| Crystal | Space group | Case | Method | Remark | (0/-) thermodynamic transition level above the valence band edge [eV] |
|---|---|---|---|---|---|
| Ge3Si13 | P1 | Ga substitutional on Ge | ML-r2SCAN with HSE06 band edges | further charges may be stable | 0.03 |
| VK3O3S | P21/m | Ni substitutional on vanadium | ML-r2SCAN with HSE06 band edges | further charges may be stable | 2.42 |
| Ca2CuZn2P3 | P63/mmc | N on P's site | ML-DD-RSH-CAM | further charges may be stable | 0.71 |
| orthorhombic dicalcium germanide | - | interstitial H atom | ML-HSE06 hybrid DFT | further charges may be stable | 0.27 |